Estimated by a model fitted to DFT

Formula; Symmetry; System; Functional; Result
rhombohedral YOF; -; +1 state of mobile interstitial Ta; ML-estimated r2SCAN; energy barrier for diffusion (excluding formation) 1.76 eV
GaN; P63mc; vacancy-mediated Ni diffusion, wurtzite, on Ga's site, paired with a vacancy of Ga, charge -2; ML-HSE06; migration barrier 2.58 eV
ZnS; -; Mo_i in charge state +2, zinc-blende; ML-predicted r2SCAN; hopping barrier for long-range diffusion 1.01 eV
SiC; P63mc; interstitial Ni, q = +2, 4H; surrogate r2SCAN; rate-limiting migration barrier 2.27 eV
AlN; P63mc; diffusing Se interstitials, q = 0, wurtzite; ML-r2SCAN; migration enthalpy 1.32 eV
zinc-blende CdTe; -; +4 state of interstitially diffusing Sn; estimated r2SCAN; kinetic barrier to long-range diffusion 1.3 eV
CaF2; Fm-3m; boron hopping via vacancies, fluorite-type, on Ca's site, paired with a vacancy of Ca, charge -1; surrogate HSE06; rate-limiting migration barrier 1.5 eV
CoSi2; Fm-3m; sodium hopping via vacancies, fluorite-type, on Co's site, paired with a vacancy of Co; ML-r2SCAN; kinetic barrier to long-range diffusion 2.9 eV
ZrO2; P42/nmc; Lu(i) in the +3 charge state, tetragonal; surrogate HSE06; rate-limiting migration barrier 2.51 eV
Al2O3; R-3c; +6 state of Se_i, corundum; ML-r2SCAN; diffusion barrier 4.36 eV
GaSb; -; Au_int [-1], zinc-blende; ML-estimated r2SCAN; kinetic barrier to long-range diffusion 0.72 eV
BAs; -; Hf_i [+1], zinc-blende; surrogate r2SCAN; migration barrier 2.93 eV
BeO; -; Ba_Be + V_Be complex, q = -2, wurtzite; ML-HSE06; rate-limiting migration barrier 2.52 eV
BN; -; Co interstitial carrying total charge 0, zinc-blende; estimated r2SCAN; activation energy for migration 0.78 eV
La2O3; P-3m1; Si hopping via vacancies, hexagonal, on O's site, paired with a vacancy of O, charge 0; ML-r2SCAN; migration enthalpy 2.18 eV
WS2; P63/mmc; Lu_i in charge state +3, bulk 2H; surrogate r2SCAN; diffusion barrier 1.41 eV
bixbyite In2O3; -; -3 state of interstitially diffusing N; surrogate HSE06; rate-limiting migration barrier 2.05 eV
TiO2; I41/amd; Se migration by the vacancy mechanism, anatase, on O's site, paired with a vacancy of O, charge 0; ML-estimated r2SCAN; diffusion barrier 2.75 eV
zinc-blende GaAs; -; Nb(i) in charge state +3; ML-estimated HSE06; migration enthalpy 1.78 eV
Ge; Fd-3m; vacancy-assisted Fe on Ge sites (with V_Ge) in charge state 0, diamond-cubic; estimated r2SCAN; migration energy 0.93 eV
Si3N4; P63/m; interstitial S carrying total charge +2, β-phase; ML-predicted r2SCAN; migration enthalpy 0.66 eV
HfO2; Pca21; C_O–V_O complex, q = +2, polar orthorhombic; ML-predicted HSE06; energy barrier for diffusion (excluding formation) 1.44 eV
ZnSe; F-43m; W_Zn bound to a nearest-neighbour Zn vacancy carrying total charge +2, zinc-blende; surrogate HSE06; long-range migration barrier 2.08 eV
bixbyite Sc2O3; -; +1 state of Re substituting Sc and migrating via a Sc vacancy; surrogate r2SCAN; migration barrier 3.33 eV
HfZrO4; Pc; interstitial Ag diffusion, ordered ferroelectric, charge 0; estimated r2SCAN; diffusion barrier 1.19 eV
zinc-blende InP; -; 0 state of Mo in interstitial configuration; estimated HSE06; activation energy for migration 1.15 eV
WSe2; P63/mmc; vanadium migration by the interstitial mechanism, bulk 2H, charge +1; ML-estimated HSE06; migration barrier 1.27 eV
GeO2; P3121; Bi migration by the interstitial mechanism, α-quartz, charge +5; estimated r2SCAN; rate-limiting migration barrier 1.34 eV
NiSi; -; K on the Ni site paired with a Ni vacancy, orthorhombic; ML-predicted r2SCAN; long-range migration barrier 2.63 eV
C; Fd-3m; silicon hopping via vacancies, diamond-cubic, on C's site, paired with a vacancy of C, charge +2; ML-estimated HSE06; rate-limiting migration barrier 7.66 eV
garnet Y3Al5O12; -; +2 state of Be_i; surrogate HSE06; migration energy 0.85 eV
LiTaO3; R3c; cobalt migration by the interstitial mechanism, rhombohedral, charge +3; ML-r2SCAN; migration barrier 2.45 eV